# Properties predicted by machine learning for known or invented materials (not simulated directly)

When Ti7V3ZnPt5 (Pmm2) is calculated with ML-r2SCAN, the bulk modulus is 178 GPa.
When Ni₂Th₇O₁₂ (I4/mmm, No. 139) is calculated with ML-r2SCAN, the bulk modulus is 175 GPa.